Ge50S19Se31 glass was studied in ML-HSE06 (remark: a learned potential made the glass), where its estimated band gap E_g excluding band-tail states equals 1.90 eV.
The (110) surface of NaHg2AlTe4 in I222 was studied in ML-r²SCAN, where its ionisation energy equals 5.32 eV.
Mo2VGe2 in P4/mbm, No. 127 was studied in ML-r²SCAN, where its shear modulus equals 93 GPa.
Within ML-r²SCAN+rVV10 with HSE06 band edges, monolayer PtS2/Zn(10-10) (remark: this method failed a lab check) is found to have a Φ_Bn of 0.78 eV.